## (101̄5)-oriented Ti₉GeAs₈ surface (space group P6̄m2, #187)
ML-RPBE results
adsorption energy of H by RPBE: -0.49 eV

## silver tantalum sulfide (Ag₃TaS₄) (space group P4̄3m, #215), nickel-for-tantalum substitution (Ni(Ta))
ML-DD-RSH-CAM results
remark: further charges may be stable
transition level above valence band (0/-1): 0.88 eV

## monoclinic InTaO₄(010) on top of hexagonal CdSe(0001)A
ML-r²SCAN+rVV10 with HSE06 band edges results
valence offset (film less substrate): -2.05 eV

## K2HfTa5Cr2InSe10 (space group C2)
ML-DFT-r2SCAN results
bulk modulus: 56 GPa

## amorphous Si57Y35Ta8 oxynitride with 32% N
an ML model of a learned potential results
density: 4.19 g/cm³

## Os(0001)/Ti-ended Ti₅Si₃(101̄1) (Mn5Si3 structure) interface
ML-r²SCAN+rVV10 results
remark: this method failed a lab check
work of separation: 4.77 J/m²

## In2Co3Ga (space group P63/mmc), (10-12) surface
ML-DFT-r2SCAN results
work function: 4.20 eV

## film of ErBi on CdS(101̄0)
ML-DFT-r2SCAN results
interface energy: -1.24 J/m²

## Y-Tl-Zn-Pt compound Y₉Tl₃Zn₉Pt₈ (space group P4/mmm, #123), neutral vacancy on the zinc sublattice (V(Zn)), Zn-rich regime
ML-DFT-r2SCAN results
formation energy: 0.91 eV

## scandium niobium carbide (Sc₃Nb₆C₈) (space group R3̄c, #167)
ML-DFT-r2SCAN results
formation energy: -0.71 eV per atom

## gallium sulfide (GaS₂) (space group P1̄, #2)
ML-r²SCAN+rVV10 results
electron effective mass: 0.45 electron masses

## a-HfAlLaYOxNy (Hf:Al:La:Y = 35:30:21:14, O:N = 76:24)
ML-r²SCAN+rVV10 results
remark: a learned potential made the glass
density: 6.59 g/cm³

## junction between PbGeO₃ and LaLu₀.₂₅Al₀.₇₅O₃, strained to K₀.₅Ag₀.₅TaO₃ (001)
an ML model of a dielectric-dependent hybrid+SOC results
remark: this method failed a lab check
hole barrier from the first layer into the second: 0.51 eV

## ScYO₂Se (space group P2₁/m, #11), iodine-for-selenium substitution (I(Se)), under the most favorable growth conditions for the defect
ML-r²SCAN with HSE06 band edges results
remark: further charges may be stable
formation energy with Fermi level in mid gap: 0.24 eV

## strontium gallium oxide (SrGa₂O₄) (space group Imma, #74), (001) surface
ML-RPBE results
adsorption energy of C by RPBE: 4.61 eV

## BaNa₃Si₂Ag₆Sn₃ (space group P1̄, #2)
ML-DFT-r2SCAN results
bulk modulus: 48.1 GPa

## Tl(0001)/YOF(0001) (rhombohedral oxyfluoride structure) interface
ML-r²SCAN+rVV10 with HSE06 band edges results
electron barrier: 2.44 eV

## lanthanum scandium telluride (LaSc₄Te₅) (space group Immm, #71)
ML-r²SCAN+rVV10 results
plasma frequency: 4.32 eV

## Sc-doped Ti at 500 K
ML-DFT-r2SCAN results
free energy of segregation to grain boundaries: -0.12 eV

## In0.25Ga0.75As0.25Sb0.75/AlSb on InAs(001)
ML-HSE06+SOC results
remark: this method failed a lab check
electron barrier from the first layer into the second: 0.74 eV

## CaSO4 (space group P6222)
ML-r²SCANh results
electronic permittivity: 2.34

## PtZr gate electrode on amorphous SiO₂
ML-DFT-r2SCAN results
remark: a learned potential made the glass; this method failed a lab check
effective work function: 3.70 eV

## amorphous La56B28Al16 oxide
ML-r²SCAN with HSE06's shift results
remark: a learned potential made the glass; this method failed a lab check
predicted Tauc gap: 5.73 eV

## BiRaKSO₆ (space group R3, #146)
ML-DFT-r2SCAN results
electronic permittivity by r2SCAN: 4.06

## Y2CdN (space group Cmcm), (112) surface
ML-DFT-r2SCAN results
surface energy: 1.09 J/m²

## Ru5Fe7 (space group R-3m), (10-14) surface
ML-RPBE results
adsorption energy of O by RPBE: -0.66 eV

## magnesium copper scandium selenide (MgCuScSe₃) (space group Cmcm, #63), (130) surface, from the bulk band edges
ML-DFT-r2SCAN results
ionization energy: 4.69 eV

## barium fluoride (BaF₂) (space group Fm3̄m, #225), neutral vacancy on the fluorine sublattice (V(F)), F-rich regime
ML-DFT-r2SCAN results
formation energy: 6.71 eV

## MgScSiN₃ (space group Cc, #9)
ML-DFT-r2SCAN results
predicted band gap: 3.38 eV

## LaTl₄SiBiSe₇ (space group Pmm2, #25)
ML-r²SCAN+rVV10 results
formation energy: -0.80 eV per atom

## (111̄)-oriented Co₃Se₄O₁₀Cl₂ surface (space group C2/m, #12), from the bulk band edges
ML-DFT-HSE06 results
ionization energy: 7.17 eV

## calcium niobium antimonide (Ca₃Nb₂₁Sb₁₆) (space group P4/mmm, #123)
ML-DFT-PBEsol results
bulk modulus: 96 GPa